Surrogate-model predictions

monoclinic hafnium(IV) oxide [P2_1/c], complex of fluorine at the oxygen position and lanthanum at the hafnium position by ML-estimated HSE06 hybrid DFT (remark: shallow levels aren't counted) → (2+/1+) double donor level above the valence band 0.2 eV